ML estimates for real and hypothetical materials (not calculations).

[ML-DD-RSH-CAM] MgSe (#225), substitutional P on the Se site (remark: further charges may be stable): (+/0) charge transition level above the VBM = 0.70 eV
[ML-r2SCAN] Rb₂Gd₂Cd₅Hg₃Te₁₂ (#122): ε_∞ (r2SCAN) = 7.87
[ML-HSE06] Rb₃Na₂CuP₂ (#194): estimated energy band gap = 1.15 eV
[ML-HSE06 + SOC] Si0.1875Ge0.75Sn0.0625/Al0.125Ga0.875As0.5625Sb0.4375 on Ge(001) (remark: this method failed a lab check): barrier height for electrons going from the first layer to the second layer = 0.14 eV
[ML-r2SCAN] Cu₆GaGe (#187): estimated energy band gap = 0.00 eV
[an ML model of a dielectric-dependent hybrid + SOC] β-Al1.5In0.5O3/β-Al1.25Ga0.75O3 on β-Al1.25Ga0.75O3(010) (remark: this method failed a lab check): barrier height for holes going from the first layer to the second layer = -0.12 eV
[an ML model of a learned potential] melt-quenched amorphous AlSiYOxNy (Al:Si:Y = 66:29:5, O:N = 60:40): ρ = 3.08 g/cm^3
[ML-HSE06] FeP2 (P21/c), (100) surface, from the bulk band edges: E_vac − E_VBM = 5.83 eV